Estimates for ideal, clean interfaces

When orthorhombic K₂PtS₂(011) with a tetragonal barium tungstate (001) overlayer is calculated with estimated r2SCAN+rVV10, the work of separation is 0.49 J/m^2.